Estimates for ideal, clean interfaces

Task: estimate the ML-estimated r2SCAN+rVV10 result for a cubic Laves phase ScNi2(111)/trigonal Se(10-10) stack (remark: this method failed a lab check: work of separation).
Answer: work of separation 4.15 J/m²

Task: estimate the ML-estimated r2SCAN+rVV10 result for a monoclinic In2Ge2O7(010)/tetragonal CuAlS2(101) stack.
Answer: work of separation 1.19 J/m²

Q: What does ML-estimated r2SCAN+rVV10 give for Fm-3m PrH2(111) on Fm-3m Rb2Te(111) (remark: this method failed a lab check: work of separation)?
A: The work of separation is 0.24 J/m².

Task: estimate the ML-estimated r2SCAN+rVV10 result for a cubic YH2(111)/trigonal BaMg2Sb2(0001) stack (remark: this method failed a lab check: work of separation).
Answer: work of separation 0.9 J/m²

Q: What does ML-estimated r2SCAN+rVV10 give for an orthorhombic TlF(001)/orthorhombic PtF4(010) stack?
A: The work of separation is 0.67 J/m².

Task: estimate the ML-estimated r2SCAN+rVV10 result for an orthorhombic W2C(111)/cubic LaZn(100) stack.
Answer: work of separation 3.36 J/m²

Task: estimate the ML-estimated r2SCAN+rVV10 result for a monoclinic Ni5Ge3(100)/InSe(0001) (P-6m2) stack (remark: this method failed a lab check: work of separation).
Answer: work of separation 0.89 J/m²

Task: estimate the ML-estimated r2SCAN+rVV10 result for a hexagonal Ti(0001)/PbFCl-type LaSF(001) stack (remark: this method failed a lab check: work of separation).
Answer: work of separation 2.2 J/m²

Q: What does ML-estimated r2SCAN+rVV10 give for Pnnm PtGe2(101) on Fm-3m ErAs(100)?
A: The work of separation is 1.45 J/m².

Task: estimate the ML-estimated r2SCAN+rVV10 result for a tetragonal YB4(001)/Chevrel-phase Mo3Te4(10-11) stack.
Answer: work of separation 2.05 J/m²

Q: What does ML-estimated r2SCAN+rVV10 give for a hexagonal CaIn2P2(10-10)/cubic RbAu(110) stack?
A: The work of separation is 0.69 J/m².

Task: estimate the ML-estimated r2SCAN+rVV10 result for Fm-3m NaH(100) on I-42d AgAlSe2(110).
Answer: work of separation 0.48 J/m²

Q: What does ML-estimated r2SCAN+rVV10 give for an orthorhombic Ta3N5(110)/tetragonal SrCu2O2(100) stack?
A: The work of separation is 1.53 J/m².

Q: What does ML-estimated r2SCAN+rVV10 give for the Ce(111)–HfSi(111) interface (remark: this method has passed no lab check, and failed one on pairs that react)?
A: The work of separation is 2.75 J/m².

Task: estimate the ML-estimated r2SCAN+rVV10 result for P6/mmm HfB2(11-20) on Pmmn TaNi3(010).
Answer: work of separation 5.17 J/m²

Task: estimate the ML-estimated r2SCAN+rVV10 result for an orthorhombic NiSi(011)/hexagonal Zr(0001) stack.
Answer: work of separation 4.2 J/m²